Q: What does ML-DFT (r2SCAN) give for cubic LaFe2 (No. 227)?
A: The net magnetic moment is 1.366 μB per atom.

Task: estimate the ML-DFT (r2SCAN) result for rhombohedral Ca3CoSn3IrRh10 (No. 166).
Answer: highest plasma frequency 2.95 eV

Q: What does ML-r²SCAN+U+rVV10 give for tetragonal (NH4)2VO(Bi2O7) (No. 100)?
A: The estimated gap slope with log volume is 1.99 eV.

Q: What does ML-DFT (r2SCAN) give for tetragonal Ac2Al36Zn10Ga9Ir (No. 115) (remark: probably metallic, and in good metals electrons carry most of the heat)?
A: The minimum lattice thermal conductivity is 0.93 W/(m K).

Q: What does ML-DFT (r2SCAN) give for YMg5Ni2 (Immm)?
A: The elastic constant (C44) is 33.4 GPa.

Q: What does ML-r²SCAN+rVV10 give for tetragonal Ca4CrHgSe6 (No. 87)?
A: The Poisson ratio is 0.286.

Task: estimate the ML-r²SCAN + spin-orbit coupling result for Sr2ScFeSe5 (Cmc21).
Answer: valence spin splitting coefficient α 0.0944 eV Å

Task: estimate the ML-HSE06+D3 result for rhombohedral Cd5Te4Se (No. 160).
Answer: density 5.97 g/cm³

Q: What does ML-r²SCAN+U+rVV10 give for monoclinic KMnBeCl5 (No. 15)?
A: The magnetisation is 0.005 T.

Q: What does ML-DFT (r2SCAN) give for Y3Pd8Zn (R3m)?
A: The interband ε2 (2 eV) is 21.3.

Q: What does ML-r²SCAN + spin-orbit coupling give for tetragonal CsRbCo2Te4 (No. 131)?
A: The valence spin splitting coefficient α is 0.0000 eV Å.

Q: What does ML-r²SCAN+rVV10 give for amorphous Si55N34H11 at 2.555 g/cm³ (remark: a learned potential made the glass; the potential biases the coordination)?
A: The mean coordination is 3.6.